# Estimates from a network trained on simulations for possibly hypothetical materials (not calculations)

Within ML-r2SCAN+rVV10 with HSE06 band edges, single-layer α-In<sub>2</sub>Se<sub>3</sub> (octahedral In down) contacted by Al(110) (remark: this method failed a lab check) is found to have an electron barrier of -0.34 eV.

Within ML-r2SCAN+rVV10 with HSE06 band edges, single-layer MoSi<sub>2</sub>N<sub>4</sub> contacted by Cd(10-10) (remark: this method failed a lab check) is found to have an electron barrier of 0.32 eV.

single-layer ZrS<sub>3</sub> contacted by As(01-12) was studied in ML-r2SCAN+rVV10 with HSE06 band edges (remark: this method failed a lab check), where its electron barrier equals 0.16 eV.

monolayer MoSSe (Se side down) on Au(110) was studied in ML-r2SCAN+rVV10 with HSE06 band edges (remark: this method failed a lab check), where its electron barrier equals 0.74 eV.

Within ML-r2SCAN+rVV10 with HSE06 band edges, single-layer GeS contacted by Ti(0001) (remark: this method failed a lab check) is found to have an electron barrier of 1.35 eV.

Within ML-r2SCAN+rVV10 with HSE06 band edges, single-layer BiOCl contacted by Bi(0001) (remark: this method failed a lab check) is found to have an electron barrier of -0.16 eV.

monolayer Sb2Te3 on NiTe2 was studied in ML-r2SCAN+rVV10 with HSE06 band edges (remark: this method failed a lab check), where its electron barrier equals 0.04 eV.

Within ML-r2SCAN+rVV10 with HSE06 band edges, monolayer antimonene on Mg(0001) (remark: this method failed a lab check) is found to have an electron barrier of 0.67 eV.

single-layer BiOBr contacted by Cd(10-10) was studied in ML-r2SCAN+rVV10 with HSE06 band edges (remark: this method failed a lab check), where its electron barrier equals -0.39 eV.

monolayer SnSe on ZrSiSe was studied in ML-r2SCAN+rVV10 with HSE06 band edges (remark: this method failed a lab check), where its electron barrier equals 1.40 eV.

Within ML-r2SCAN+rVV10 with HSE06 band edges, monolayer BiOBr on PdBi2 (remark: this method failed a lab check) is found to have an electron barrier of -0.44 eV.

monolayer TiS3 on ZrSiSe was studied in ML-r2SCAN+rVV10 with HSE06 band edges (remark: this method failed a lab check), where its electron barrier equals 0.35 eV.

Within ML-r2SCAN+rVV10 with HSE06 band edges, single-layer Bi<sub>2</sub>Te<sub>3</sub> contacted by Rh(100) (remark: this method failed a lab check) is found to have an electron barrier of -0.51 eV.

single-layer Bi<sub>2</sub>Se<sub>3</sub> contacted by W(110) was studied in ML-r2SCAN+rVV10 with HSE06 band edges (remark: this method failed a lab check), where its electron barrier equals -0.43 eV.

Within ML-r2SCAN+rVV10 with HSE06 band edges, monolayer Sb2Te3 on WSi2(110) (remark: this method failed a lab check) is found to have an electron barrier of -0.22 eV.

Within ML-r2SCAN+rVV10 with HSE06 band edges, single-layer GaTe contacted by In(101) (remark: this method failed a lab check) is found to have an electron barrier of 0.41 eV.

single-layer ZrNCl contacted by Hf(0001) was studied in ML-r2SCAN+rVV10 with HSE06 band edges (remark: this method failed a lab check), where its electron barrier equals -0.25 eV.

single-layer ZrSe<sub>2</sub> contacted by CuZn(110) was studied in ML-r2SCAN+rVV10 with HSE06 band edges (remark: this method failed a lab check), where its electron barrier equals 0.24 eV.

Within ML-r2SCAN+rVV10 with HSE06 band edges, single-layer SnO contacted by Cu(110) (remark: this method failed a lab check) is found to have an electron barrier of 1.64 eV.

Within ML-r2SCAN+rVV10 with HSE06 band edges, single-layer ZrS<sub>3</sub> contacted by Cu<sub>3</sub>Au(111) (remark: this method failed a lab check) is found to have an electron barrier of 0.12 eV.

Within ML-r2SCAN+rVV10 with HSE06 band edges, single-layer antimonene contacted by Pt<sub>3</sub>Sn(111) (remark: this method failed a lab check) is found to have an electron barrier of 0.82 eV.

Within ML-r2SCAN+rVV10 with HSE06 band edges, single-layer ZrNCl contacted by RhTe<sub>2</sub> (remark: this method failed a lab check) is found to have an electron barrier of 0.50 eV.

monolayer Bi2Te3 on Mg(10-10) was studied in ML-r2SCAN+rVV10 with HSE06 band edges (remark: this method failed a lab check), where its electron barrier equals -0.89 eV.

Within ML-r2SCAN+rVV10 with HSE06 band edges, single-layer GaS contacted by graphite (remark: this method failed a lab check) is found to have an electron barrier of 0.99 eV.

monolayer PtTe2 on NbC(100) was studied in ML-r2SCAN+rVV10 with HSE06 band edges (remark: this method failed a lab check), where its electron barrier equals 0.50 eV.

single-layer WSSe (Se side down) contacted by Fe(110) was studied in ML-r2SCAN+rVV10 with HSE06 band edges (remark: this method failed a lab check), where its electron barrier equals 0.94 eV.

Within ML-r2SCAN+rVV10 with HSE06 band edges, single-layer GaSe contacted by Pd(100) (remark: this method failed a lab check) is found to have an electron barrier of 1.20 eV.

Within ML-r2SCAN+rVV10 with HSE06 band edges, single-layer PtS<sub>2</sub> contacted by Co(10-10) (remark: this method failed a lab check) is found to have an electron barrier of 1.31 eV.

single-layer PtS<sub>2</sub> contacted by Ru(10-11) was studied in ML-r2SCAN+rVV10 with HSE06 band edges (remark: this method failed a lab check), where its electron barrier equals 1.42 eV.

Within ML-r2SCAN+rVV10 with HSE06 band edges, single-layer MoSSe (Se side down) contacted by Sb(01-12) (remark: this method failed a lab check) is found to have an electron barrier of 0.71 eV.

Within ML-r2SCAN+rVV10 with HSE06 band edges, monolayer SnS2 on Au(111) (remark: this method failed a lab check) is found to have an electron barrier of 0.17 eV.

Within ML-r2SCAN+rVV10 with HSE06 band edges, single-layer h-BN contacted by Sc(0001) (remark: this method failed a lab check) is found to have an electron barrier of 1.57 eV.